These calculated values have been blurred a little, so none is exact

Formula; Symmetry; System; Method; Remark; Result
2H-WS2; P63/mmc; Nb on W's site next to a vacancy of W; approximate DFT-HSE06; -; binding energy (positive if they attract) (between neutral defects) 0.14 eV
wurtzite AlN; #186; Ca diffusing interstitially, 2+ charge state; approximate DFT-r2SCAN; -; migration barrier (within the (0 0 1) plane) 0.49 eV
ZrSiO4; I41/amd; F on O's site next to La on Zr's site; approximate DFT-HSE06; "F_O–La_Zr(-2) has rearranged away from the named sites; the host may rearrange around F_O–La_Zr(-2); the host may rearrange around F_O(-1)"; binding energy (positive if they attract) (Fermi level at the host's own trapped electron's level) -0.18 eV
monoclinic HfO2; #14; H diffusing interstitially, 1- charge state; approximate DFT-HSE06; The r2SCAN search in the smaller supercell gave a path whose top lies 0.5 eV above this path's highest saddle in that same cell; migration barrier (within the (1 0 0) plane) 1.41 eV
cubic CaF2; #225; vacancy–La defect pair (V_F–La_Ca); approximate DFT-HSE06; -; transition level above valence band (0/-1) 8.62 eV
rutile SnO2; -; vacancy–Ta defect pair (V_Sn–Ta_Sn); approximate DFT-HSE06; "Ta_Sn–v_Sn can rearrange into a lower defect; v_Sn(-4) may not be converged; v_Sn can rearrange into a lower defect"; binding energy (positive if they attract) (Ta_Sn(+1) + v_Sn(-4) → Ta_Sn–v_Sn(-3)) 2.85 eV
zinc-blende GaAs; F-43m; Ga on As's site next to interstitial H; approximate DFT-HSE06; -; transition level above valence band (0/-1) 0.23 eV
CuAu-I ordered InGaAs2; P-4m2; Be on Ga's site next to Sn on In's site, an ordered alloy; approximate DFT-HSE06; Be_Ga–Sn_In(0) can rearrange into a lower defect; binding energy (positive if they attract) (Fermi level at mid-gap) 0.46 eV
zinc-blende GaP; F-43m; S on P's site next to a vacancy of Ga; approximate DFT-HSE06; v_Ga can rearrange into a lower defect; binding energy (positive if they attract) (Fermi level at the valence band's top) 0.68 eV
hexagonal La2O3; #164; O-vacancy-assisted migration of O-site F, 1+ charge state; approximate DFT-HSE06; "At the highest saddle the closed shell isn't the lowest electronic state; In r2SCAN a state with 2 unpaired electrons is lower at the lowest form or the saddle, and no path was calculated in it"; migration barrier (within the (0 0 1) plane) 1.86 eV
2H-WSe2; #194; H–N defect pair (H_i–N_Se); approximate DFT-HSE06; -; binding energy (positive if they attract) (Fermi level at the conduction band's bottom) 2.25 eV
alpha-Al2O3; #167; Zr–Zr defect pair (Zr_Al–Zr_Al); approximate DFT-HSE06; -; binding energy (positive if they attract) (between neutral defects) 1.47 eV
Si2N2O; Cmc21; Al on Si's site next to interstitial H; approximate DFT-HSE06; -; transition level above valence band (+1/0) -0.29 eV
4H-SiC; #186; P–F defect pair (P_C–F_C); approximate DFT-HSE06; F_C–P_C(+4) may not be converged; binding energy (positive if they attract) (F_C(+3) + P_C(+1) → F_C–P_C(+4)) -1.19 eV
bixbyite Y2O3; #206; Al diffusing interstitially, 3+ charge state; approximate DFT-r2SCAN; -; migration barrier (in all three dimensions) 1.54 eV
cubic C; #227; Si–P defect pair (Si_C–P_C); approximate DFT-HSE06; the host may rearrange around P_C–Si_C(-3); transition level above valence band (-1/-3) 5.34 eV
beta-Ga2O3; C2/m; Al on Ga's site next to a vacancy of O; approximate DFT-HSE06; -; binding energy (positive if they attract) (Al_Ga(0) + v_O(0) → Al_Ga–v_O(0)) 0.21 eV
ordered ferroelectric Hf0.5Zr0.5O2; #7; C diffusing interstitially, 2- charge state; approximate DFT-HSE06; -; migration barrier (along [1 0 0]) 1.33 eV
α-quartz SiO2; P3221; Al on Si's site next to Sn on Si's site; approximate DFT-HSE06; some electrons of Al_Si–Sn_Si(-2) may be the host's own; transition level above valence band (-1/-2) 7.15 eV
diamond-cubic Ge; #227; Sn–Sb defect pair (Sn_Ge–Sb_Ge); approximate DFT-HSE06; -; binding energy (positive if they attract) (Fermi level at the valence band's top) -0.02 eV
BeO; P63mc; F migration by the vacancy mechanism, wurtzite, on O's site, paired with a vacancy of O, charge +1; approximate DFT-HSE06; At the highest saddle the closed shell isn't the lowest electronic state; migration barrier (within the (0 0 1) plane) 5.16 eV
beta-Si3N4; -; H–Mg defect pair (H_i–Mg_Si); approximate DFT-HSE06; -; transition level below conduction band (0/-1) 5.17 eV
anatase TiO2; #141; N diffusing interstitially, 1- charge state; approximate DFT-r2SCAN; -; migration barrier (within the (0 0 1) plane) 1.88 eV
bixbyite In2O3; Ia-3; C on O's site next to a vacancy of O; approximate DFT-HSE06; "C_O–v_O(+6) may not be converged; the host may rearrange around C_O(+4)"; binding energy (positive if they attract) (C_O(+4) + v_O(+2) → C_O–v_O(+6)) -1.6 eV
wurtzite GaN; P63mc; Cd on Ga's site next to Fe on Ga's site; approximate DFT-HSE06; -; binding energy (positive if they attract) (Fermi level at mid-gap) 0.24 eV
rutile GeO2; #136; Ge vacancy (V_Ge); approximate DFT-HSE06; v_Ge can rearrange into a lower defect; transition level above valence band (-2/-3) 1.79 eV
c-Si; -; Ni–In defect pair (Ni_i–In_Si); approximate DFT-HSE06; -; transition level above valence band (0/-1) 0.42 eV
rhombohedral LaAlO3; -; vacancy–Ca defect pair (V_La–Ca_La); approximate DFT-HSE06; "the host may rearrange around Ca_La–v_La(+1); a lower state of Ca_La–v_La(+1) may be missing; the host may rearrange around Ca_La–v_La(0)"; transition level above valence band (+1/0) 0.46 eV
monoclinic InGaZnO4; #10; F–N defect pair (F_i–N_O), ordered alloy structure; approximate DFT-HSE06; "N_O–F_i(0) can rearrange into a lower defect; the host may rearrange around N_O–F_i(0); N_O–F_i can rearrange into a lower defect"; transition level above valence band (0/-1) 2.5 eV
bixbyite Sc2O3; #206; W diffusing interstitially, 6+ charge state; approximate DFT-r2SCAN; "r2SCAN's barrier changed by -1.05 eV from the smaller supercell to the larger, so it may not be converged in the cell's size; In r2SCAN a form with the displaced host atom further from the guest, or the host further rearranged, lies up to 1.3 eV below the lowest compact form"; migration barrier (in all three dimensions) 2.38 eV
monoclinic ZrO2; -; Ta–Si defect pair (Ta_Zr–Si_Zr); approximate DFT-HSE06; -; binding energy (positive if they attract) (Fermi level at mid-gap) 0.67 eV
cuprite Cu2O; -; Mg–Cl defect pair (Mg_Cu–Cl_O); approximate DFT-HSE06; "Cl_O–Mg_Cu can rearrange into a lower defect; the host may rearrange around Cl_O(-1)"; binding energy (positive if they attract) (Cl_O(-1) + Mg_Cu(0) → Cl_O–Mg_Cu(-1)) 0.53 eV